Estimates for ideal, clean interfaces

At the ML-estimated r²SCAN+rVV10 level, Im-3m Nb(110) on C2/m Nb6C5(021) shows a work of separation per unit area of 4.1 J m-2.
According to ML-estimated r²SCAN+rVV10, CsCl-type TmTl(100) on top of rhombohedral Bi2Te3(0001) (remark: this method failed a lab check: work of separation) has a work of separation per unit area of 2.1 J m-2.
According to ML-estimated r²SCAN+rVV10, MoN(10−11) covered by CuZn(110) (remark: this method has passed no lab check, and failed one on pairs that react) has an interface separation energy of 2.9 J m-2.
According to ML-estimated r²SCAN+rVV10, hexagonal MgB2(10-10) on top of cubic Fe(110) has a work of separation per unit area of 5.2 J m-2.
At the ML-estimated r²SCAN+rVV10 level, F-43m YNiBi(110) on P42/nmc HfO2(101) shows a work of separation per unit area of 1.4 J m-2.
According to ML-estimated r²SCAN+rVV10, cubic LaPd3(100) on top of tetragonal TaP(001) has a work of separation per unit area of 4.4 J m-2.
According to ML-estimated r²SCAN+rVV10, cubic Rb2Te(110) on top of orthorhombic Zn2SnO4(010) [spinel (110)] has a work of separation per unit area of 1 J m-2.
At the ML-estimated r²SCAN+rVV10 level, antifluorite Rh2P(111) on top of hexagonal Sc5Si3(0001) shows a work of separation per unit area of 3.3 J m-2.